crystal & space group & functional & reflectance at 650 nm [%] \\
\hline
CsCl-type LiTl & - & ML-DFT (r2SCAN) & 93 \\
Sr₂CoCuSb₅P₆ & P6̄m2 & ML-r²SCAN+rVV10 & 49 \\
La₂MgNiSe₇ & P4/mmm & ML-r²SCAN+rVV10 & 43 \\
Sr₄Ta₂₃ & Pm3̄n & ML-DFT (r2SCAN) & 56 \\